Rough figures, taken from calculations and perturbed at random

| formula | symmetry | case | functional | remark | result |
|---|---|---|---|---|---|
| α-GaN | - | F substituting for N directly beside one Si atom in place of a host Ga atom | approximate HSE06 | - | CBM-referenced depth of ε(+3/+1) 0.83 eV |
| wurtzite AlN | - | single Al vacancy with Ca substituting for Al as its nearest neighbour | approximate HSE06 | Ca_Al–v_Al(+1) can rearrange into a lower defect; the host may rearrange around Ca_Al–v_Al(+1); the host may rearrange around Ca_Al–v_Al(0); Ca_Al–v_Al can rearrange into a lower defect | +1/0 level below the conduction band minimum 4.5 eV |
| MgO | Fm-3m | complex of substitutional Sc on the Mg site and one Ga atom in place of a host Mg atom at nearest-neighbour separation | approximate HSE06 | - | transition level below conduction band (0/-1) 0.01 eV |
| In0.5Ga0.5As, with In and Ga in alternate (001) planes (the real alloy is mostly random) | - | V_As-V_Ga complex | approximate HSE06 | - | CBM-referenced depth of ε(0/-2) 0.11 eV |
| α-BeO | - | V_Be vacancy | approximate HSE06 | - | energy of the -1/-2 transition below the conduction band bottom 7.32 eV |
| Hf0.5Zr0.5O2 in hafnia's polar orthorhombic form, with Hf and Zr in alternate (001) planes | - | substitutional Mg on the Hf site directly beside Sr at a site normally held by Hf | approximate HSE06 | the host may rearrange around Mg_Hf–Sr_Hf(-2) | charge transition level (-2/-4) below the conduction band minimum 3.94 eV |
| zinc-blende ZnS | F-43m | vacancy of Zn next to a vacancy of Zn | approximate HSE06 | v_Zn–v_Zn can rearrange into a lower defect | distance of the -2/-3 level below the conduction band 1.2 eV |
| θ-Al2O3 | C2/m | Al vacancy | approximate HSE06 | the host may rearrange around v_Al(+1) | energy of the +1/0 transition below the conduction band bottom 6.04 eV |
| diamond | - | As_C-Ge_C pair | approximate HSE06 | As_C–Ge_C(-1) has rearranged away from the named sites; the host may rearrange around As_C–Ge_C(-1) | transition level below conduction band (+1/-1) 0.95 eV |
| 4H-SiC | - | C monovacancy paired with the C monovacancy at nearest-neighbour distance | approximate HSE06 | - | +1/0 thermodynamic level below the CBM 1.74 eV |
| monoclinic ZrO2 | - | nearest-neighbor pair of a silicon atom occupying a zirconium site and substitutional niobium on the zirconium sublattice | approximate HSE06 | some electrons of Nb_Zr–Si_Zr(-2) may be the host's own | -2/-3 thermodynamic level below the CBM 0.6 eV |
| beta-Si3N4 | - | Ti at a site normally held by Si next to Mg on the Si sublattice | approximate HSE06 | - | 0/-1 transition level relative to the CBM (downward) 4.9 eV |